ML estimates for possibly hypothetical materials (not calculations).

[ML-r2SCAN+D3] amorphous As8Sb25Se67 (remark: a learned potential made the glass): E_form = -0.09 eV atom⁻¹
[ML-HSE06 + spin-orbit coupling] In0.0625Al0.3125Ga0.625Sb/In0.375Al0.625As0.875Sb0.125 interface, (001) orientation, at the in-plane lattice constant of InAs (remark: this method failed a lab check): valence-band edge of In0.0625Al0.3125Ga0.625Sb above that of In0.375Al0.625As0.875Sb0.125 = 0.55 eV
[ML-r²SCAN] amorphous Co5Ni43P33Ta19 (remark: a learned potential made the glass): mass density (ρ) = 9.54 g cm⁻³
[ML-r²SCAN] Fe2O3 [Pbcn], neutral Fe vacancy, Fe-rich: defect formation energy = 6.03 eV